Values estimated by a neural network.

We ran ML-r2SCAN+rVV10 on a film of Al (001) on Al-terminated Nb₂AlC (0001) (remark: this method failed a lab check) and found that its interfacial work of separation is 2.54 J/m².

When a film of Sr (111) on Y₂Si₂O₇ (110) is calculated with ML-r2SCAN+rVV10 (remark: this method failed a lab check), the interfacial work of separation is 0.84 J/m².

When a film of CuZn (110) on Mo₂B (101) is calculated with ML-r2SCAN+rVV10 (remark: this method failed a lab check), the interfacial work of separation is 3.64 J/m².

When Cd(0001) on Nb-ended NbB2(0001) (aluminium diboride structure) is calculated with ML-r2SCAN+rVV10 (remark: this method failed a lab check), the interfacial work of separation is 2.95 J/m².

When a film of Mo (110) on WSi-terminated W₅Si₃ (110) is calculated with ML-r2SCAN+rVV10 (remark: this method failed a lab check), the interfacial work of separation is 5.05 J/m².

When a film of Ru (0001) on Sn-terminated Ti₂SnC (0001) is calculated with ML-r2SCAN+rVV10 (remark: this method failed a lab check), the interfacial work of separation is 3.60 J/m².

When a film of Fe (110) on YOF (0001) is calculated with ML-r2SCAN+rVV10 (remark: this method failed a lab check), the interfacial work of separation is 0.56 J/m².

When a film of Cr (110) on B-terminated W₂B (001) is calculated with ML-r2SCAN+rVV10 (remark: this method failed a lab check), the interfacial work of separation is 4.89 J/m².

We ran ML-r2SCAN+rVV10 on a film of W (110) on Ta₂C (011̄1) (remark: this method failed a lab check) and found that its interfacial work of separation is 4.85 J/m².

We ran ML-r2SCAN+rVV10 on a film of Pd (111) on GaN (112̄0) (remark: this method failed a lab check) and found that its interfacial work of separation is 2.25 J/m².

We ran ML-r2SCAN+rVV10 on a film of Bi (0001) on Sr-terminated SrHfO₃ (010) (remark: this method failed a lab check) and found that its interfacial work of separation is 0.36 J/m².

We ran ML-r2SCAN+rVV10 on a film of Y (0001) on Pb-terminated PbTiO₃ (100) (remark: this method failed a lab check) and found that its interfacial work of separation is 1.80 J/m².

When Ca(111) on BaO-ended BaSnO3(001) (cubic perovskite structure) is calculated with ML-r2SCAN+rVV10 (remark: this method failed a lab check), the interfacial work of separation is 1.06 J/m².

When CoAl(110) on C-ended Ti3AlC(111) (antiperovskite structure) is calculated with ML-r2SCAN+rVV10 (remark: this method failed a lab check), the interfacial work of separation is 4.35 J/m².

When Ir(111) on La2SiO5(−101) (X1 oxyorthosilicate structure) is calculated with ML-r2SCAN+rVV10 (remark: this method failed a lab check), the interfacial work of separation is 1.17 J/m².

We ran ML-r2SCAN+rVV10 on a film of W (110) on WSi₂ (001) (remark: this method failed a lab check) and found that its interfacial work of separation is 4.87 J/m².

We ran ML-r2SCAN+rVV10 on a film of Ir (001) on TiC (001) (remark: this method failed a lab check) and found that its interfacial work of separation is 4.06 J/m².

We ran ML-r2SCAN+rVV10 on a film of Al₃Sc (111) on BiOCl (001) (remark: this method failed a lab check) and found that its interfacial work of separation is 0.35 J/m².

When Zn(0001) on Pb-ended PbTiO3(100) (tetragonal perovskite structure) is calculated with ML-r2SCAN+rVV10 (remark: this method failed a lab check), the interfacial work of separation is 0.58 J/m².

We ran ML-r2SCAN+rVV10 on a film of Sb (0001) on Mg₂SiO₄ (100) (remark: this method failed a lab check) and found that its interfacial work of separation is 0.37 J/m².

When a film of Ag (111) on V-terminated V₃Si (001) is calculated with ML-r2SCAN+rVV10 (remark: this method failed a lab check), the interfacial work of separation is 2.57 J/m².

We ran ML-r2SCAN+rVV10 on a film of Cr (110) on MgB₂ (101̄1) (remark: this method failed a lab check) and found that its interfacial work of separation is 3.40 J/m².

We ran ML-r2SCAN+rVV10 on a film of Ag (001) on LiAlO₂ (100) (remark: this method failed a lab check) and found that its interfacial work of separation is 0.50 J/m².

We ran ML-r2SCAN+rVV10 on Ni(001) on Li3PO4(010) (lithiophosphate structure) (remark: this method failed a lab check) and found that its interfacial work of separation is 0.80 J/m².

We ran ML-r2SCAN+rVV10 on a film of Ca (111) on BeAl₂O₄ (101) (remark: this method failed a lab check) and found that its interfacial work of separation is 1.58 J/m².

When a film of Ir (111) on ZrN (110) is calculated with ML-r2SCAN+rVV10 (remark: this method failed a lab check), the interfacial work of separation is 4.14 J/m².

When a film of Bi (0001) on MoN-terminated MoN (112̄0) is calculated with ML-r2SCAN+rVV10 (remark: this method failed a lab check), the interfacial work of separation is 1.26 J/m².

We ran ML-r2SCAN+rVV10 on a film of Al (001) on LaAlO₃ (101̄4) (remark: this method failed a lab check) and found that its interfacial work of separation is 1.25 J/m².

When a film of Al₃Sc (111) on NbC (001) is calculated with ML-r2SCAN+rVV10 (remark: this method failed a lab check), the interfacial work of separation is 1.93 J/m².

When a film of Al (001) on V-terminated SrVO₃ (001) is calculated with ML-r2SCAN+rVV10 (remark: this method failed a lab check), the interfacial work of separation is 2.00 J/m².

When a film of K (110) on LaPO₄ (010) is calculated with ML-r2SCAN+rVV10 (remark: this method failed a lab check), the interfacial work of separation is 0.37 J/m².

When a film of Cu₃Au (111) on VSi-terminated V₃Si (001) is calculated with ML-r2SCAN+rVV10 (remark: this method failed a lab check), the interfacial work of separation is 3.41 J/m².